Surrogate-model predictions

crystal & method & remark & work of separation per unit area [J/m²] \\
\hline
Fm-3m ThN(100) on Fd-3m Ca2Ta2O7(100) & ML-r2SCAN+rVV10 & this method failed a lab check: work of separation & 1.65 \\
rhombohedral BaTiO3 (11-20) with a cubic LaPd3 (100) overlayer & ML-r2SCAN+rVV10 & this method failed a lab check: work of separation & 1.29 \\
cubic LuPd (111) with an α-Ti3AlC2 (0001) overlayer & ML-r2SCAN+rVV10 & - & 3.21 \\
cubic ZrRh3 (100) with a rhombohedral Bi (0001) overlayer & ML-r2SCAN+rVV10 & - & 2.41 \\
anti-Ruddlesden–Popper Ca4Bi2O (001) with a trigonal GeO2 (10-11) overlayer & ML-r2SCAN+rVV10 & - & 1.6 \\
chalcopyrite-type CuPN2 (101) with a tetragonal W2B (101) overlayer & ML-r2SCAN+rVV10 & this method failed a lab check: work of separation & 4.02 \\
rock-salt TmN (100) with a tetragonal W2B (001) overlayer & ML-r2SCAN+rVV10 & this method failed a lab check: work of separation & 3.26 \\
cubic RbCl (100) with an orthorhombic Y3TaO7 (010) overlayer & ML-r2SCAN+rVV10 & - & 0.59 \\